{"formula": "a-Te-Si-Sb (20 at.% Si and 17 at.% Sb, balance Te)", "xc": "ML-r²SCAN+rVV10", "remark": "a learned potential made the glass", "tensile modulus [GPa]": 17.8}
{"formula": "LaPt2/BAs(110) stack", "xc": "ML-r²SCAN with HSE06 band edges", "remark": "this method failed a lab check", "electron Schottky barrier [eV]": 1.50}
{"formula": "Sc4Au3Ga", "sg": "Pmm2, #25", "xc": "ML-r²SCAN+rVV10", "predicted Eg [eV]": 0.00}
{"formula": "interface between Ir(001) and KMgF3(110)", "xc": "ML-r²SCAN+rVV10 with HSE06 band edges", "electron Schottky barrier [eV]": 4.10}
{"formula": "CaZnP4O12", "sg": "C2/c, #15", "xc": "ML-r²SCAN+U and HSE06", "static k value": 6.23}
{"formula": "interface between TiAl(101) and α-cristobalite-type SiO2(001)", "xc": "ML-r²SCAN+rVV10 with HSE06 band edges", "electron Schottky barrier [eV]": 2.76}
{"formula": "YMg3", "sg": "Pm-3m, #221", "xc": "ML-r²SCAN", "predicted Eg [eV]": 0.00}
{"formula": "SrLaPO5", "sg": "P3221", "case": "Sr vacancy, in the growth that favours it most", "xc": "ML-r²SCAN with HSE06 band edges", "remark": "further charges may be stable", "energy of defect formation with the Fermi level at the gap centre [eV]": -0.78}
{"formula": "NbGa3/Ga2AsP(001) stack", "xc": "ML-r²SCAN", "interfacial energy per unit area (γ_int) [J/m²]": 1.07}
{"formula": "CdSnAsP", "sg": "I212121, #24", "case": "substitutional C on the As site", "xc": "ML-HSE", "remark": "further charges may be stable", "(-/0) thermodynamic transition level above the valence band edge [eV]": 0.02}
{"formula": "RbAgC3ClF9", "sg": "P213, #198", "case": "neutral Rb vacancy, Rb-rich", "xc": "ML-r²SCAN", "formation energy E_f [eV]": 5.72}
{"formula": "CaMg4Ir", "sg": "Pmma, #51", "xc": "ML-r²SCAN", "intrinsic resistivity at 300 K [μΩ cm]": 18.9}
{"formula": "amorphous tungsten hafnium oxide (Hf/(W+Hf) = 0.3)", "xc": "ML-r²SCAN+rVV10", "remark": "a learned potential made the glass", "ρ [g/cm3]": 6.09}
{"formula": "Sc14NiTeS3", "sg": "P63/mmc", "xc": "ML-GGA-PBEsol", "E_f [eV/atom]": -0.78}
{"formula": "K7InNi14TeS14", "sg": "Pnma, #62", "xc": "ML-r²SCAN", "remark": "without LO-TO splitting", "maximum zone-center phonon frequency (no LO-TO splitting) [cm⁻¹]": 420}
{"formula": "Al2HfO5", "sg": "C2/m, #12", "xc": "ML-r²SCAN+rVV10", "predicted Eg [eV]": 4.77}